Machine-learning estimates, not calculations

| crystal | theory | remark | work of separation [J/m²] |
|---|---|---|---|
| cubic CaF2(111) covered by hexagonal Re(0001) | estimated r2SCAN+rVV10 | this method failed a lab check: work of separation | 0.5 |
| Pm-3m YPd3(110) on Fd-3m ZnGa2O4(110) | estimated r2SCAN+rVV10 | this method failed a lab check: work of separation | 2.3 |
| Ga(010)/YSi(010) interface | estimated r2SCAN+rVV10 | this method has passed no lab check, and failed one on pairs that react | 1.9 |
| Pm-3m MgAg(111) on P-3m1 Sc2C(01-11) | estimated r2SCAN+rVV10 | - | 1.9 |
| cubic SiC2N4(100) covered by rhombohedral HgIn(11-20) | estimated r2SCAN+rVV10 | this method failed a lab check: work of separation | 1.1 |
| Pb(001)/NiSi2(111) interface | estimated r2SCAN+rVV10 | this method has passed no lab check, and failed one on pairs that react | 1.3 |
| orthorhombic Ca2Ge(100) covered by hexagonal LaZn5(11-21) | estimated r2SCAN+rVV10 | this method failed a lab check: work of separation | 1.5 |
| orthorhombic ZrSi(001) covered by orthorhombic Hf3AlN(001) | estimated r2SCAN+rVV10 | - | 2.8 |
| C2/m Nb6C5(11-1) on F-43m ZnTe(110) | estimated r2SCAN+rVV10 | this method failed a lab check: work of separation | 1.7 |
| Fd-3m ScNi2(111) on P-6m2 MoP(10-10) | estimated r2SCAN+rVV10 | - | 3.9 |
| tetragonal Ba2CaWO6(110) covered by cubic TiC(100) | estimated r2SCAN+rVV10 | this method failed a lab check: work of separation | 2 |
| Fm-3m Co2MnSi(110) on P-4m2 HgCdTe2(001) [zincblende (100)] | estimated r2SCAN+rVV10 | this method failed a lab check: work of separation | 1.2 |